Estimates from a network trained on simulations for known or invented materials (not simulated directly)

Calculations on Ca₂SbN₃ [Cmc2₁, #36] with ML-r2SCAN meta-GGA yield a r2SCAN band gap before spin-orbit correction of 1.92 eV.
With ML-r2SCAN meta-GGA, we obtain for the barium protactinium tantalum oxide Ba₃PaTa₅O₁₈ [P321, #150] a r2SCAN band gap before spin-orbit correction of 3.76 eV.
With ML-r2SCAN meta-GGA, we obtain for Li₂HAsO₄ [P2₁, #4] a r2SCAN band gap before spin-orbit correction of 5.17 eV.
Calculations on the potassium vanadium sulfide KVS₄ [C2/c, #15] with ML-r2SCAN meta-GGA yield a r2SCAN band gap before spin-orbit correction of 0.86 eV.
Calculations on Rb₂KSbSe₄ [I-42m, #121] with ML-r2SCAN meta-GGA yield a r2SCAN band gap before spin-orbit correction of 1.97 eV.
With ML-r2SCAN meta-GGA, we obtain for the zinc silicide Zn₂Si [Pna2₁, #33] a r2SCAN band gap before spin-orbit correction of 0.28 eV.
With ML-r2SCAN meta-GGA, we obtain for Tl₆BrCl₅ [C2/m, #12] a r2SCAN band gap before spin-orbit correction of 2.58 eV.
Calculations on MgHgGeS₄ [Ama2, #40] with ML-r2SCAN meta-GGA yield a r2SCAN band gap before spin-orbit correction of 2.03 eV.
With ML-r2SCAN meta-GGA, we obtain for Ge₁₄H₁₃N₄O₄F₆ [Pnna, #52] a r2SCAN band gap before spin-orbit correction of 2.45 eV.
Calculations on the strontium bismuth sulfide Sr₃Bi₂S₆ [P4₃2₁2, #96] with ML-r2SCAN meta-GGA yield a r2SCAN band gap before spin-orbit correction of 1.74 eV.
With ML-r2SCAN meta-GGA, we obtain for SbSeBr [P3m1, #156] a r2SCAN band gap before spin-orbit correction of 1.06 eV.
With ML-r2SCAN meta-GGA, we obtain for Sr₃Ge₂Al₆O₁₆ [P-1, #2] a r2SCAN band gap before spin-orbit correction of 4.66 eV.
With ML-r2SCAN meta-GGA, we obtain for ordered K₀.₂₅Na₀.₇₅GaTe₂ [Pccn, #56] a r2SCAN band gap before spin-orbit correction of 1.41 eV.
With ML-r2SCAN meta-GGA, we obtain for Tl2Mo(BO3)2 [R-3m] a r2SCAN band gap before spin-orbit correction of 1.07 eV.
Calculations on Ca₂B₆O₁₁ [P4bm, #100] with ML-r2SCAN meta-GGA yield a r2SCAN band gap before spin-orbit correction of 6.22 eV.
With ML-r2SCAN meta-GGA, we obtain for Ba(AsF₆)F [P-1, #2] a r2SCAN band gap before spin-orbit correction of 4.97 eV.
With ML-r2SCAN meta-GGA, we obtain for Te₁₇H₁₄Se₃Pb [P-1, #2] a r2SCAN band gap before spin-orbit correction of 1.07 eV.
Calculations on the calcium lanthanum selenide CaLa₂Se₄ [Cmcm, #63] with ML-r2SCAN meta-GGA yield a r2SCAN band gap before spin-orbit correction of 1.55 eV.
Calculations on the calcium oxide Ca₂O₃ [P2₁/c, #14] with ML-r2SCAN meta-GGA yield a r2SCAN band gap before spin-orbit correction of 3.86 eV.
With ML-r2SCAN meta-GGA, we obtain for the sodium indium phosphide Na₃InP₂ [P2₁/m, #11] a r2SCAN band gap before spin-orbit correction of 1.24 eV.
Calculations on ZrHSeBr [R3m, #160] with ML-r2SCAN meta-GGA yield a r2SCAN band gap before spin-orbit correction of 2.06 eV.
With ML-r2SCAN meta-GGA, we obtain for RbK₂BO₃ [P1, #1] a r2SCAN band gap before spin-orbit correction of 3.18 eV.
With ML-r2SCAN meta-GGA, we obtain for the francium sodium thallium chloride FrNa₃TlCl₅ [Pmm2, #25] a r2SCAN band gap before spin-orbit correction of 3.88 eV.
With ML-r2SCAN meta-GGA, we obtain for C₁₄H₁₃O₅P [P-1, #2] a r2SCAN band gap before spin-orbit correction of 3.03 eV.